Compound; Space group; Method; Remark; Predicted band gap [eV]
Mg2Cr3TiS8; R-3m, rhombohedral; ML-HSE06; -; 1.55
Eu4B4O11F2; C2/c, monoclinic; ML-HSE06; -; 2.77
Ca3MnMo2N6; C2/m; ML-HSE06; -; 0.05
Ta5In6Ga4O21; P2/c; ML-HSE06; -; 0.00
Cs3ClF6; Immm, orthorhombic; ML-HSE06; -; 4.81
H15C11BrN2O2; Fmmm, orthorhombic; ML-HSE06; -; 3.77
C6H4AgN3O3; P-1, triclinic; ML-HSE06; -; 3.35
CaIn2TiO6; R3, rhombohedral; ML-HSE06; -; 4.42
Sr2MgCl6; P42/mnm, tetragonal; ML-HSE06; -; 6.50
KCr15S24; P2/m, monoclinic; ML-HSE06; -; 0.00
MgZn2As2; P42/nmc, tetragonal; ML-QSGW; -; 1.34
Pb2HfO4; P1, triclinic; ML-HSE06; -; 3.15
Cs2AgSb; Cmcm, orthorhombic; ML-HSE06; -; 1.67
Se2S; Cmc21; ML-HSE06; -; 2.14
AgSn6Au3; R-3m, rhombohedral; ML-HSE06; -; 0.00
Li3NbO4(OH)2·3H2O; C2/c, monoclinic; ML-HSE06; -; 5.98
MnGaO3; P-1, triclinic; ML-HSE06; -; 3.04
Ba2Sr6MnLa7O22; Cmm2, orthorhombic; ML-HSE06; -; 1.96
Li4Cd4TeS3Br4; P3m1, trigonal; ML-HSE06; -; 1.80
Ba3Ca2SmIr2O10; P63/mmc; ML-HSE06; 4f levels left out; 0.57
InPd4Au3; Pmma; ML-HSE06; -; 0.00
LiNH2; P21/m, monoclinic; ML-GW (G0W0 from r²SCAN); -; 5.96
Mg14CdNiO16; Pmmm, orthorhombic; ML-HSE06; -; 4.64
K2As4S7; P-1; ML-DD-r²SCANH with spin-orbit coupling; -; 2.98
K3SrCr2I3O13; Pmn21, orthorhombic; ML-DD-r²SCANH with spin-orbit coupling; -; 4.67
Hf3Ti2In2Si; Cmcm, orthorhombic; ML-HSE06; -; 0.00
RbK2H3; Immm, orthorhombic; ML-HSEsol; -; 4.24
C5H7NO5S; P21, monoclinic; ML-HSE06; -; 5.52
YIn7Se20; Cm; ML-HSE06; -; 1.55
Rb3HTe; Pm-3m, cubic; ML-HSE06; -; 3.43
FrRb2CoCl5; I4/mcm, tetragonal; ML-HSE06; -; 4.63
Li6GaSiAgGeP26; P1, triclinic; ML-HSE06; -; 1.73